A fitted model's guesses for known or invented materials (not calculations):

## La2ScGeAs2Ir4 [P2]
ML-r²SCAN results
plasmonic quality −ε1/ε2 at 633 nm: 0.0